Compound; Symmetry; Method; Predicted band-gap energy [eV]
Na3AsTe3; P213, no. 198; ML-G0W0 with spin-orbit coupling; 2.19
MgAlGa4AsS7; P-1; ML-HSE06; 2.49
Li2Mn3O4; R-3m, no. 166; ML-HSE06; 3.22
Ba7GeNb8F48; R3m, no. 160; ML-HSE06; 1.66
TlSn2TeBr7; Cc; ML-HSE06; 2.42
SrSO4; P6222; ML-HSE06; 7.37
Ba3TeO4I2; Amm2, no. 38; ML-HSE06; 4.35
YW(PO4)3; R-3; ML-HSE06; 3.86